Values estimated by a neural network (not simulated directly)

ML-r²SCAN+U run on Na2PoCoF6 in P21/c finished: density of states effective mass of holes = 3.60 m0
ML-r2SCAN run on TaCr2Rh3 in Cmmm finished: volume-normalised absorption cross-section of a small spherical particle in water over 700–1350 nm = 3.44 μm²/μm³
ML-r2SCAN run on ordered SrMg0.5Zn1.5O3 in P-62c finished: birefringence δ = 0.023
ML-r2SCAN run on SrCa5Ga6 in Cmmm finished: compressional wave velocity = 4.35 km/s
ML-r2SCAN run on OsAsTe in P2_1/c finished: below-bandgap Fresnel reflectance = 0.374
ML-r²SCAN with HSE06's shift run on amorphous Te82Nb10Zr8 oxide (remark: a learned potential made the glass; this method failed a lab check) finished: refractive index at 633 nm = 2.179
ML-r2SCAN run on AgTlHfS4 in Imma finished: Debye temperature from the mean lattice vibrational frequency = 330 K
ML-r2SCAN run on microcline KAlSi3O8 finished: E(VB) − E(VB−1) = 0.013 eV
ML-r²SCAN+rVV10 run on Bi6As2Au3Se in C2/m finished: α_s (opaque sample) = 23.0 %
ML-r2SCAN run on Pt3Pd5 in P4/mmm finished: interband part of Im ε(ω) at a photon energy of 5 eV = 4.37
ML-r²SCAN+rVV10 run on SrTiO3(110)/Sr3Sn2O7(100) interface finished: shortest interatomic distance across the interface = 2.20 angstrom
ML-r2SCAN run on Sc3ZnAg9F20 in P21/c finished: electron polaron coupling constant α = 3.9
ML-r2SCAN run on LiTi5N6 in P-3 finished: Young's modulus of elasticity = 463 GPa
ML-r2SCAN run on CaVMoMn in P4mm finished: interband part of Im ε(ω) at a photon energy of 1 eV = 36.0
ML-r²SCANh, of the electrons alone, at long wavelengths run on Ba3Ge2O7 in P2_1/c finished: optical refractive index = 1.76
ML-r²SCAN + spin-orbit coupling run on CeOCl2 in P2_1/m finished: conduction-band spin splitting = 0.0 meV